Estimated by a model fitted to DFT

wurtzite GaN [P63mc], K on Ga's site next to Mn on Ga's site; ML-estimated HSE06; binding energy associated with K_Ga(-2) + Mn_Ga(-1) → K_Ga–Mn_Ga(-3) -0.8 eV
α-quartz SiO₂, complex of a Li interstitial and a vanadium interstitial; ML-HSE06 hybrid DFT; pair binding energy ((Liᵢ-vanadiumᵢ)⁰ from Liᵢ⁺¹ + vanadiumᵢ⁻¹, energy cost of separating the pair) 2.13 eV
bulk 2H-WSe2, one Be atom in place of a host W atom and O at a site normally held by Se side by side; surrogate HSE06; binding energy in the neutral charge state 0.36 eV
bixbyite In2O3, Be_In-Ga_In complex; ML-HSE06; complex binding energy with E_F at the host's own trapped hole's level 0.1 eV
C-type Y2O3, C substituting for Y adjacent to substitutional Si on the Y site; ML-HSE06; binding energy associated with C_Y(-3) + Si_Y(-1) → C_Y–Si_Y(-4) 1.76 eV
CuAu-I ordered InGaAs2 [P-4m2], Y replacing an In atom beside Lu replacing a Ga atom, an ordered alloy; estimated HSE06; fixed-charge binding energy for Lu_Ga(0) + Y_In(0) → Lu_Ga–Y_In(0) -0.05 eV
beta-Ga2O3, nearest-neighbour configuration of the Li_i defect and one In atom in place of a host Ga atom; estimated HSE06; binding energy (positive if they attract) (In_Ga(0) + Li_i(+1) → In_Ga–Li_i(+1)) 0.03 eV
InGaZnO4 [P2/m], one S atom in place of a host O atom adjacent to substitutional Ta on the Ga site, an ordered alloy; ML-HSE06; neutral binding energy -0.18 eV
cubic Sc2O3, substitutional Sn on the Sc site immediately neighbouring one Cu atom in an interstitial position; estimated HSE06; reaction energy gain for Sn_Sc(-1) + Cu_i(-1) → Sn_Sc–Cu_i(-2) 0.34 eV
rutile SnO2, Ti-on-Sn substitution next to the Ti_Sn substitutional defect; ML-estimated HSE06; fixed-charge binding energy for Ti_Sn(0) + Ti_Sn(+1) → Ti_Sn–Ti_Sn(+1) 0.41 eV
Si-I, S on Si's site next to interstitial Fe; ML-estimated HSE06; pair binding energy (S_Si(+1) + Fe_i(+1) → S_Si–Fe_i(+2)) 0.31 eV
zinc-blende ZnSe [F-43m], F replacing a Se atom beside As at a Zn site; surrogate HSE06; stabilization energy of the pair in As_Zn(-1) + F_Se(+1) → As_Zn–F_Se(0) 1.45 eV
HfZrO4 [Pc], As on Zr's site next to Ge on Hf's site, an ordered alloy; estimated HSE06; pair binding energy at total charge -1 0.36 eV
monoclinic ZrO2, one Ga atom in place of a host Zr atom with the O interstitial as its nearest neighbour; ML-estimated HSE06; equilibrium binding energy at the conduction band's bottom 0.01 eV
CaF2 [Fm-3m], interstitial carbon beside an aluminum atom occupying a calcium site; ML-estimated HSE06; binding energy of the pair in charge state +3 0.51 eV
β-Si3N4, Sn at a Si site next to a Na atom at an interstitial site; estimated HSE06; binding energy (positive if they attract) (between neutral defects) 1.06 eV
polar orthorhombic HfO2, complex of lithium on the hafnium site and interstitial carbon; ML-HSE06; neutral complex dissociation energy 7.84 eV
ZrSiO4 [I41/amd], I substituting for O in the first coordination shell of a single Be interstitial; surrogate HSE06; binding energy (positive if they attract) (I_O(+1) + Be_i(+2) → I_O–Be_i(+3)) -0.56 eV
c-BN, Cu-on-B substitution and Ga at a site normally held by N on neighbouring sites; estimated HSE06; binding energy (positive if they attract) (Cu_B(0) + Ga_N(+2) → Cu_B–Ga_N(+2)) 4.69 eV
bulk 2H-WS2, F_S-Zn_W complex; ML-estimated HSE06; binding energy (positive if they attract) (between neutral defects) 1.99 eV
4H-SiC, Cl on the C site paired with a Zn atom occupying a C site; ML-estimated HSE06; binding energy of the +3 complex 0.75 eV
zinc-blende GaAs, single O atom replacing As immediately neighbouring the Se-on-As substitution; ML-estimated HSE06; neutral complex dissociation energy 1.16 eV
sapphire (Al2O3), interstitial Cr next to interstitial N; estimated HSE06; energy gain upon Cr_i(-1) + N_i(-1) → Cr_i–N_i(-2) 0.39 eV
cubic GaSb, nearest-neighbour pair of a single Zr atom replacing Ga and a single Lu atom replacing Ga; ML-predicted HSE06; energy released by the reaction Lu_Ga(0) + Zr_Ga(+1) → Lu_Ga–Zr_Ga(+1) 0.02 eV